# Properties predicted by machine learning for known or invented materials (not calculations)

Calculations on CsLa2AgSe4 in Cmcm with ML-r²SCAN+rVV10 yield a single-crystal elastic constant C66 of 26.3 GPa.
With ML-r²SCAN+rVV10, we obtain for C<sub>12</sub>H<sub>16</sub>CoP<sub>2</sub>O<sub>8</sub> in Imm2, #44 a T<sub>MFA</sub> of 9.2 K.
With ML-r²SCAN with HSE06 band edges, we obtain for Al-site Fe in La<sub>3</sub>AlO<sub>6</sub> in Cmc2<sub>1</sub>, #36 (remark: further charges may be stable) an E<sub>c</sub> − ε(0/−1) of 2.01 eV.
With ML-r²SCAN+rVV10 shifted to the HSE06 gap, we obtain for AuAlTe<sub>2</sub> in Pccm, #49 a refractive index for 589 nm light polarised parallel to the c-axis of 3.32.
Calculations on Y<sub>4</sub>Ba<sub>3</sub>Si in Pmm2, #25 with ML-r2SCAN yield a mean sound speed of 2.02 km/s.
Calculations on a Pt<sub>2</sub>B(0001) (P6<sub>3</sub>/mmc)/actinium oxybromide (001) (P4/nmm) Schottky contact with ML-r²SCAN+rVV10 with HSE06 band edges (remark: this method failed a lab check) yield a Schottky barrier height for holes of 3.13 eV.
With ML-r²SCAN+rVV10, we obtain for O<sub>18</sub>H<sub>20</sub>As<sub>2</sub>N<sub>8</sub> in P-1, #2 a predicted minimum direct band gap of 3.29 eV.
Calculations on Ti<sub>7</sub>V<sub>2</sub>PbSnC<sub>8</sub> in P3m1, #156 with ML-r2SCAN yield a free-carrier plasma energy without interband screening of 3.20 eV.
Calculations on Sn<sub>2</sub>TeSe in Pmc2<sub>1</sub>, #26 with ML-r²SCAN+rVV10 yield a ZPVE of 17.4 meV atom⁻¹.
Calculations on La10Ag3Au3 in P-3m1 with ML-r2SCAN yield a total solar absorptance of an opaque surface of 34.9 %.
With ML-r2SCAN, we obtain for Ba<sub>2</sub>ZrTi in Imm2, #44 a width of the energy range where the principal components of Re ε differ in sign of 0.000 eV.
Calculations on the zirconium(0001)/Sr-ended strontium molybdate(IV) (001) interface with ML-r²SCAN+rVV10 (remark: this method failed a lab check) yield a contact angle of 90 deg.
With ML-HSE06, we obtain for Se on P's site in Zn2AlO2P in Cmc21 (remark: further charges may be stable) an E<sub>c</sub> − ε(+1/0) of 0.03 eV.
With ML-r2SCAN, we obtain for Ca<sub>2</sub>InAu in P4mm, #99 a real part ε<sub>1</sub> of the complex permittivity for 633 nm light of -10.9.
With ML-r2SCAN, we obtain for Ca<sub>2</sub>Al<sub>6</sub>CdO<sub>12</sub> in Pc, #7 (evaluated at temperature T = 300 K) a τ<sub>median</sub> of heat-conducting phonons of 3.26 ps.
With ML-r²SCAN+rVV10, we obtain for the cobalt(0001)/B-ended titanium diboride (0001) interface (remark: this method failed a lab check) a work of adhesion W<sub>ad</sub> (at most 2γ_metal) of 5.0 J/m².